Estimated by a model fitted to DFT

* Cu2GeTe3(010) (Imm2)/RbSmO2(0001) (R-3m) stack: estimated r2SCAN+rVV10 (remark: this method failed a lab check: work of separation) interface separation energy 0.39 J/m²